Estimated by a model fitted to DFT

C (space group Fd-3m), Ag on C's site next to As on C's site; ML-predicted HSE; complex binding energy for Ag_C′′ + As_C^• -> (Ag_C–As_C)′ (positive means attraction): 3.22 eV